Within ML-DFT-PBEsol, the (0001) facet of thallium protactinium sulfide (TlPa₃S₈) [R3̄m, rhombohedral] is found to have an ionization energy of 5.6 eV.
The (1 1 4) facet of ordered BeS₀.₇₅Se₀.₂₅ [P4̄m2, tetragonal] was studied in ML-DFT-r2SCAN, where its ionization energy equals 6.4 eV.
The (1 1 0) facet of TiSi₂₆C₂₇ [F4̄3m, cubic] was studied in ML-DFT-r2SCAN, where its ionization energy equals 5.6 eV.
Within ML-r2SCAN+U+rVV10, the (11-1) surface of LiWO2 [C2/c] is found to have an ionization energy of 3.5 eV.
The (001) surface of GaBiTe3 [Pnma] was studied in ML-r2SCAN+U, where its ionization energy equals 5.3 eV.
The (112̄0) facet of strontium calcium lead oxide (Sr₉Ca₁₇PbO₂₇) [R3m, rhombohedral] was studied in ML-DFT-r2SCAN, where its ionization energy equals 3.5 eV.
The (101̄2) facet of La₂NpSc₇SbCl₁₂O₇ [P3̄m1, trigonal] was studied in ML-DFT-r2SCAN, where its ionization energy equals 3.8 eV.
The (112̄0) facet of ordered Mg₀.₂Zn₀.₈S [R3m, rhombohedral] was studied in ML-r2SCAN+rVV10, where its ionization energy equals 6.4 eV.
The (100) surface of Li4CoFeS4 [I222] was studied in ML-r2SCAN+rVV10, where its ionization energy equals 4.5 eV.
Within ML-DFT-r2SCAN, the (1 0 0) facet of iron vanadium oxide (FeVO₄) [I4̄, tetragonal] is found to have an ionization energy of 8.0 eV.
Within ML-DFT-r2SCAN, the (1 3 0) facet of Be₅OS₄ [I4, tetragonal] is found to have an ionization energy of 6.4 eV.
Within ML-DFT-r2SCAN, the (202̄5) facet of HfTlP₆WN₁₃ [R3m, rhombohedral] is found to have an ionization energy of 4.9 eV.